Estimates for ideal, clean interfaces

| crystal | theory | remark | work of separation [J/m²] |
|---|---|---|---|
| Nb4AlC3(0001)/ZrIr3(100) interface | ML-predicted r2SCAN+rVV10 | - | 6.33 |
| NiB(010)/AlP(110) interface | ML-predicted r2SCAN+rVV10 | this method failed a lab check: work of separation | 1.47 |
| Cmcm Pd3S(001) on Pm-3m TmTl(111) | ML-predicted r2SCAN+rVV10 | - | 3.48 |
| Gd2BiO2(001)/PaAs(100) interface | ML-predicted r2SCAN+rVV10 | - | 2.44 |
| Al3Sc(111)–La2O3(0001) interface | ML-predicted r2SCAN+rVV10 | this method failed a lab check: a work of adhesion's change between two substrates | 1.17 |
| Fm-3m TiC(100) on R-3m Bi2GeTe4(0001) | ML-predicted r2SCAN+rVV10 | this method failed a lab check: work of separation | 0.42 |
| Ge(110)/ZnGeN2(010) interface | ML-predicted r2SCAN+rVV10 | - | 2.06 |
| ThN(100)/PtS2(0001) interface | ML-predicted r2SCAN+rVV10 | this method failed a lab check: work of separation | 1.92 |
| TiW(100) [bcc (100)]/YCu5(10-10) interface | ML-predicted r2SCAN+rVV10 | - | 3.4 |
| ZrB2(11-20)/NbRu(101) interface | ML-predicted r2SCAN+rVV10 | - | 4.57 |
| PaIr3(110)/TiS3(001) interface | ML-predicted r2SCAN+rVV10 | this method failed a lab check: work of separation | 2.26 |
| Au(111)/Nb5Si3(101) interface | ML-predicted r2SCAN+rVV10 | - | 3.14 |
| SrHfO3(101)/AlAs(100) interface | ML-predicted r2SCAN+rVV10 | - | 1.99 |
| SrZrN2(10-14)/BaSiF6(11-20) interface | ML-predicted r2SCAN+rVV10 | - | 0.58 |
| Ta(100)/Bi(0001) interface | ML-predicted r2SCAN+rVV10 | - | 1.9 |
| ZrRh3(100)/Ta2Se(001) interface | ML-predicted r2SCAN+rVV10 | - | 1.67 |